Estimates, from a fitted model

Columns: ML-estimated thermal conductivity [W/(cm K)]; ML-estimated highest phonon frequency [cm⁻¹]; ML-estimated formation enthalpy [eV/atom]
Sm2FeS4 is 0.014 360 -1.82
Co2RhF7 is 0.032 580 -2.07
Sn9Co2K is 0.12 220 -0.16
Na3Y3Te6V4O34 is 0.025 940 -2.09
CoN2 is 0.40 1100 0.24
Zr0.9Y0.1O1.926 is 0.029 740 -3.80
HgNaCsBr4 is 0.0037 220 -1.38
Sr0.34Cd0.66F2 is 0.021 370 -3.02
cubic BiNiMg (space group F-43m, #216) is 0.47 230 -0.22
SrFPbInP3 is 0.014 400 -1.01
BiMnBaSe3F is 0.0072 280 -1.54
MgCsAs3O9 is 0.022 1000 -1.84
Zr4NiBi2 is 0.072 260 -0.57
Ag2ZrW0.08Te0.92O6 is 0.018 770 -1.69
DyCuSCl2 is 0.010 330 -1.82
CF9H3NSSb is 0.0077 2500 -1.53
monoclinic In0.56Yb1.44Si2O7 (space group C2/m, #12) is 0.038 1100 -3.25
GaSb0.9As0.1 is 0.12 240 -0.23
YNiAs is 0.09 230 -1.11
Rb3Bi2I6Cl3 is 0.0024 220 -1.15
GaCa3Sb3 is 0.015 240 -0.92
Mo2NbKO9 is 0.020 1000 -2.28
Ag3Ga4InTe9 is 0.011 210 -0.36
Fe0.8Ba0.2Sb2 is 0.020 240 -0.22